Neural-network predictions for possibly hypothetical materials:

With ML-r2SCAN, we obtain for amorphous CuYMoSi (atomic ratio Cu:Y:Mo:Si = 62:20:11:7) (remark: a learned potential made the glass) a formation energy of -0.06 eV/atom. Calculations on amorphous CaSiH (atomic ratio Ca:Si:H = 76:11:13, mass density 2.146 g cm⁻³) with ML-r2SCAN+rVV10 (remark: a learned potential made the glass) yield a formation energy of -0.15 eV/atom. Calculations on amorphous Hf24Al10.9Zr2.6O48.8N13.8 with ML-r2SCAN+rVV10 (remark: a learned potential made the glass) yield a formation energy of -3.12 eV/atom. With ML-r2SCAN, we obtain for amorphous CoTaB (atomic ratio Co:Ta:B = 67:12:21) (remark: a learned potential made the glass) a formation energy of -0.02 eV/atom. Calculations on amorphous NbAsSbTe (atomic ratio Nb:As:Sb:Te = 9:27:25:39) with ML-r2SCAN+rVV10 (remark: a learned potential made the glass) yield a formation energy of -0.02 eV/atom. Calculations on amorphous MoNbH (atomic ratio Mo:Nb:H = 53:34:13, mass density 2.647 g cm⁻³) with ML-r2SCAN+rVV10 (remark: a learned potential made the glass) yield a formation energy of 0.31 eV/atom. Calculations on amorphous Hf17.1Y9.4Si8.4O65.1 with ML-r2SCAN+rVV10 (remark: a learned potential made the glass) yield a formation energy of -3.59 eV/atom. With ML-r2SCAN+rVV10, we obtain for amorphous Al87Mo13 oxynitride with 39% N (remark: a learned potential made the glass) a formation energy of -2.34 eV/atom. Calculations on amorphous As19In14Te55Sn12 with ML-r2SCAN+rVV10 (remark: a learned potential made the glass) yield a formation energy of -0.09 eV/atom. Calculations on amorphous Si62Li38 oxide with ML-r2SCAN+rVV10 (remark: a learned potential made the glass) yield a formation energy of -2.85 eV/atom. Calculations on amorphous Al26Ga10.7Ge2.8O60.6 with ML-r2SCAN+rVV10 (remark: a learned potential made the glass) yield a formation energy of -2.76 eV/atom. With ML-r2SCAN+rVV10, we obtain for amorphous Mg21.8Si11.3Zr10.5O38.3N18 (remark: a learned potential made the glass) a formation energy of -2.51 eV/atom.